Machine-learning estimates, not calculations

estimated r2SCAN+rVV10 predicts that the Ga(010)/Pd-terminated delafossite-structured PdCoO2(0001) interface (remark: this method has passed no lab check, and failed one on pairs that react) has a work of separation of 4.11 J/m².
estimated r2SCAN+rVV10 gives Cmcm SrSn(010)/R-3c Ga2O3(10-11) (remark: this method failed a lab check: work of separation) a work of separation of 1.45 J/m².